These calculated values have been blurred a little, so none is exact.

System: PtSeS/HfSeS bilayer; functional: approximate r2SCAN+rVV10 with HSE06 band edges; conduction-band offset (top layer minus the bottom layer): about 0.37 eV.
For reference, the approximate r2SCAN+rVV10 with HSE06 band edges conduction-band offset (top layer minus the bottom layer) for ZrSeS/PtTeSe bilayer is about 0.19 eV.
Result for SnS/PtS2 bilayer, approximate r2SCAN+rVV10 with HSE06 band edges level, conduction-band offset (top layer minus the bottom layer): 0.8 eV.
As for HfNBr/MoTe2 bilayer, the conduction-band offset (top layer minus the bottom layer) with approximate r2SCAN+rVV10 with HSE06 band edges comes out at -0.46 eV.
Q: What is the approximate r2SCAN+rVV10 with HSE06 band edges conduction-band offset (top layer minus the bottom layer) for SnSe2/ZrSe2 bilayer? A: 0.22 eV.
Approximate r2SCAN+rVV10 with HSE06 band edges conduction-band offset (top layer minus the bottom layer) for PdS2/MoSeTe bilayer: about -0.28 eV.
Turning to BN/Ca(OH)2 bilayer, the approximate r2SCAN+rVV10 with HSE06 band edges conduction-band offset (top layer minus the bottom layer) amounts to -0.19 eV.
Approximate r2SCAN+rVV10 with HSE06 band edges conduction-band offset (top layer minus the bottom layer) for InSe/BiOBr bilayer: 0.3 eV.
System: antimonene on SnS; functional: approximate r2SCAN+rVV10 with HSE06 band edges; conduction-band offset (top layer minus the bottom layer): -0.44 eV.
For PtTeSe/SnS bilayer, we find the approximate r2SCAN+rVV10 with HSE06 band edges conduction-band offset (top layer minus the bottom layer) to be about -1.48 eV.
In this work, the conduction-band offset (top layer minus the bottom layer) for MoS2 on SnS2 at the approximate r2SCAN+rVV10 with HSE06 band edges level is 0.8 eV.
In this work, the conduction-band offset (top layer minus the bottom layer) for phosphorene on MoSeTe at the approximate r2SCAN+rVV10 with HSE06 band edges level is about -0.44 eV.
At the approximate r2SCAN+rVV10 with HSE06 band edges level, the conduction-band offset (top layer minus the bottom layer) for Mg(OH)2/MoSe2 bilayer is 2.69 eV.
